Estimates from a network trained on simulations for real and hypothetical materials (not calculations):

| Crystal | Symmetry | Method | Remark | Result |
|---|---|---|---|---|
| LaAlO3 (11−20) with a Ca (111) overlayer | - | ML-r2SCAN+rVV10 | this method failed a lab check | W_ad (capped at 2γ_metal) 1.12 J/m2 |
| orthorhombic TaSeCl2 | Pmmn, no. 59 | ML-vdW-DF-cx | - | cell volume per atom 23.6 Å^3/atom |